Properties predicted by machine learning for known or invented materials

Crystal; Symmetry; System; Method; Remark; Result
Y2Cr3O12; Pba2; -; ML-r²SCAN; without LO-TO splitting; maximum zone-center phonon frequency (no LO-TO splitting) 1038 cm-1
monoclinic HfSe3 (101)/cubic PtP2 (100) stack; -; -; ML-r2SCAN+rVV10 with HSE06 band edges; -; band offset VBM(film) − VBM(substrate) 0.62 eV
amorphous Se-W-Sb (34 at.% W and 11 at.% Sb, balance Se); -; -; ML-r²SCAN; a learned potential made the glass; εs 16.3
amorphous indium tantalum niobium oxide (In0.45Ta0.4Nb0.15O2.05); -; -; ML-r2SCAN+rVV10; a learned potential made the glass; modulus of elasticity 96 GPa
amorphous Si54B23Zr13Mo10 oxide; -; -; ML-r2SCAN with HSE06's shift; "a learned potential made the glass; this method failed a lab check"; predicted Tauc gap 4.82 eV
AcSi; No. 63; -; ML-r²SCAN; -; predicted Eg 0.00 eV
AgMg2InTe4; No. 121; -; ML-r2SCAN and r2SCAN+rVV10; -; static relative permittivity 8.9
amorphous Se-Ge-Sb (28 at.% Ge and 19 at.% Sb, balance Se); -; -; ML-r2SCAN with HSE06's shift; "a learned potential made the glass; this method failed a lab check"; predicted Tauc gap 1.01 eV
LaMgIn4GaTe10; I-4; -; ML-r2SCAN+rVV10; -; effective mass of electrons 0.51 m_0
Sc3TiW6Si8; P21; -; ML-r²SCAN; -; predicted Eg 0.00 eV
Ba3MgO4; No. 167; (10-11) facet, from the bulk band edges; ML-HSE06; -; E_vac − E_VBM 4.00 eV
C5H9NOS; P21/c; at 300 K; ML-r²SCAN; -; isotope-pure lattice thermal conductivity (LTC) 1.37 W/m-K
interface of In0.125Ga0.875As0.625Sb0.375 with InAlAs (In content 43.75%) grown on InP(110); -; -; ML-HSE06+SOC; this method failed a lab check; band offset CBM(second layer) − CBM(first layer) 0.26 eV
CaCu3Co4O12; No. 204; neutral missing Cu atom, Cu-rich regime; ML-r2SCAN+U; -; E_form 4.64 eV
amorphous indium germanium tungsten oxide (In0.55Ge0.25W0.2O1.925); -; -; ML-r2SCAN+rVV10; a learned potential made the glass; energy of formation -1.89 eV per atom
amorphous Sb85Al9Ta6 oxide; -; -; ML-HSE06; a learned potential made the glass; predicted E_gap (incl. tail states) 3.58 eV
Ta4VMn5; No. 10; -; ML-PBEsol; -; shear modulus 123 GPa
Mg6TiO8; No. 225; S incorporated on the O sublattice, in the growth limit that most favours this defect; ML-r2SCAN with HSE06 band edges; further charges may be stable; E_form (EF at midgap) 2.01 eV
V5In2Si2O14; No. 166; -; ML-PBEsol+U; -; static relative permittivity 15.4
MgMnGa2Al2Te2Se6; No. 164; -; ML-r2SCAN+rVV10; -; shear modulus 18.7 GPa
Sr2(V2HO4)2(V2O4)·2H2O; No. 14; -; ML-r2SCAN+rVV10; -; effective mass of electrons 13.4 m_0
O3As2; No. 83; As–O antisite pair, charge: 0; ML-r²SCAN; -; E_f (close antisite pair) 4.28 eV
Ca4Bi4PdAu3; No. 83; -; ML-PBEsol+SOC; -; electrical resistivity at 300 K 53 μΩ·cm
Fm-3m NaCl(100) on P42/mnm GeO2(110); -; -; ML-r2SCAN+rVV10; this method failed a lab check; interfacial work of separation 0.42 J/m²